Machine-learning estimates, not calculations

Formula	Functional	Interfacial work of separation [J m-2]
ZnO₂H₂(001) (P2₁2₁2₁)/AlGaN₂(010) (Pmc2₁) [wurtzite (10-10)]	surrogate r2SCAN+rVV10	1.95
Mo(100) (Im-3m)/Zn(10-10) (P6₃/mmc)	surrogate r2SCAN+rVV10	3.56